Estimates from a network trained on simulations for materials that may not exist (not simulated directly):

With ML-DFT (r2SCAN), we obtain for amorphous Sn66Ga34 oxide (remark: a learned potential made the glass) a zero-frequency dielectric constant of 13.8.